Estimates for ideal, clean interfaces

At the surrogate r2SCAN+rVV10 level, CsCl-type LiTl(111) deposited on indium monoselenide (0001) [P6̄m2] (remark: this method failed a lab check: work of separation) shows a work of separation of 0.6 J/m².
At the surrogate r2SCAN+rVV10 level, P6/mmm LaZn5(0001) on P42/mnm MgH2(101) (remark: this method failed a lab check: work of separation) shows a work of separation of 1.2 J/m².
According to surrogate r2SCAN+rVV10, hexagonal strontium(0001) deposited on rhombohedral bismuth telluride (0001) (remark: this method failed a lab check: work of separation) has a work of separation of 1.4 J/m².
According to surrogate r2SCAN+rVV10, Im-3 IrAs3(110) on R-3m RbTmS2(10-14) has a work of separation of 1 J/m².
According to surrogate r2SCAN+rVV10, a potassium(110)/rutile-type magnesium fluoride (100) stack (remark: this method failed a lab check: a work of adhesion's change between two substrates) has a work of separation of 0.4 J/m².
At the surrogate r2SCAN+rVV10 level, hcp osmium(0001) deposited on bcc lithium(100) shows a work of separation of 2.8 J/m².
According to surrogate r2SCAN+rVV10, orthorhombic SrSn(010) deposited on bcc potassium(110) has a work of separation of 0.3 J/m².
According to surrogate r2SCAN+rVV10, I4/mmm TiH2(101) on Pnma YScO3(110) (remark: this method failed a lab check: work of separation) has a work of separation of 1.3 J/m².
At the surrogate r2SCAN+rVV10 level, Fd-3m Bi2Sn2O7(110) on Pbcn Rh2O3(001) shows a work of separation of 1.2 J/m².
According to surrogate r2SCAN+rVV10, cubic barium sulfide (100) deposited on orthorhombic Si₂CN₄(100) has a work of separation of 1.1 J/m².
According to surrogate r2SCAN+rVV10, P63/mmc Hf(0001) on P63/mmc Ti(0001) has a work of separation of 4.1 J/m².
At the surrogate r2SCAN+rVV10 level, hexagonal lanthanum(0001) deposited on wurtz-stannite Cu₂HgSiS₄(010) (remark: this method failed a lab check: work of separation) shows a work of separation of 2 J/m².